Predictions of a model fitted to DFT (not calculations).

ML-r2SCAN meta-GGA gives orthorhombic InMg2Ca8 in Imm2, no. 44 a wavelength (dip in reflectance) of 491 nm.
ML-r2SCAN meta-GGA gives cubic GaIn8Co3 in Pm-3m, no. 221 a wavelength (dip in reflectance) of 555 nm.
ML-r2SCAN meta-GGA gives monoclinic Ag2Cu4Mg3 in C2/m, no. 12 a wavelength (dip in reflectance) of 475 nm.
ML-r2SCAN meta-GGA gives orthorhombic Cu5PtSr6 in Cmmm, no. 65 a wavelength (dip in reflectance) of 616 nm.
ML-r2SCAN meta-GGA gives monoclinic Al2Sr3Ge4 in C2/m, no. 12 a wavelength (dip in reflectance) of 574 nm.
ML-r2SCAN meta-GGA predicts that monoclinic Zn11TiMg in C2/m, no. 12 has a wavelength (dip in reflectance) of 564 nm.
ML-r2SCAN+rVV10 predicts that tetragonal Bi4Sc5Se in I4/m, no. 87 has a wavelength (dip in reflectance) of 560 nm.
ML-r2SCAN meta-GGA gives Mg3Al2Ge3 in Cmcm a wavelength (dip in reflectance) of 634 nm.
ML-r2SCAN+rVV10 predicts that Ta2CSn2 in P-3m1 has a wavelength (dip in reflectance) of 497 nm.
ML-r2SCAN meta-GGA predicts that hexagonal Sn3Pt2NiY3 in P-62m, no. 189 has a wavelength (dip in reflectance) of 477 nm.
ML-r2SCAN meta-GGA gives cubic InZnDyLa in F-43m, no. 216 a wavelength (dip in reflectance) of 542 nm.
ML-r2SCAN+rVV10 predicts that trigonal Li6SbTe2 in P-3m1, no. 164 has a wavelength (dip in reflectance) of 563 nm.